Machine-learning estimates, not calculations

W2B(101)/Ga(100) by ML-predicted r2SCAN+rVV10 => work of separation 3.4 J/m²
TaSi2(10-10)/Lu2Si2O7(010) by ML-predicted r2SCAN+rVV10 (remark: this method failed a lab check: work of separation) => work of separation 1.8 J/m²
Fm-3m Pt(111) on P63/mmc Ti2InN(0001) by ML-predicted r2SCAN+rVV10 => work of separation 6.2 J/m²
P21/c ZrO2(110) on R-3m GaGeTe(0001) by ML-predicted r2SCAN+rVV10 => work of separation 0.4 J/m²